# Machine-learning estimates for known or invented materials (not calculations)

* hexagonal Mg5Nb16C12 (P-6m2): ML-r2SCAN+rVV10 bulk modulus 172 GPa